Estimates for ideal, clean interfaces

formula & theory & remark & result \\
\hline
Ca(111) (Fm-3m)/La2O2S(0001) (P-3m1) & estimated r2SCAN+rVV10 & this method failed a lab check: work of separation & separation work 1.3 J/m^2 \\
SrSnO3(010) (Pnma)/Sb2Se3(100) (Pnma) & estimated r2SCAN+rVV10 & - & separation work 0.44 J/m^2 \\
In(001) (I4/mmm)/ZrSiS(001) (P4/nmm) & estimated r2SCAN+rVV10 & - & separation work 0.52 J/m^2 \\
TaMoN(001) (P4/nmm)/CaTe(100) (Fm-3m) & estimated r2SCAN+rVV10 & this method failed a lab check: work of separation & separation work 0.82 J/m^2 \\
PdTe(10-10) (P6_3/mmc)/YGe(111) (Cmcm) & estimated r2SCAN+rVV10 & - & separation work 1.55 J/m^2 \\
R32 Ni3Se2(01-12) on P4/mmm FeNi(001) & estimated r2SCAN+rVV10 & - & separation work 2.84 J/m^2 \\
AgMg(110) in contact with TiSi2(111) (C49 structure) & estimated r2SCAN+rVV10 & this method has passed no lab check, and failed one on pairs that react & ideal work of separation (W_sep) 1.77 J/m^2 \\
TaRu(101) (P4/mmm)/HfB2(10-11) (P6/mmm) & estimated r2SCAN+rVV10 & - & separation work 4.9 J/m^2 \\